Estimates, from a fitted model

Columns: ML-estimated H_V [GPa]; ML-estimated T_m [kelvins]; ML-estimated room-temperature thermal conductivity [W/(m K)]
intermetallic Ca₀.₇₄₄₈Sr₀.₁₈₆₂Mg₂.₀₆₁Al₀.₀₀₈ (P6₃/mmc): 2.18 930 33.5
intermetallic Mn₈Co: 5.4 1431 9.2
Pb6O: 0.61 613 10.6
C13N2: 38.1 1546 86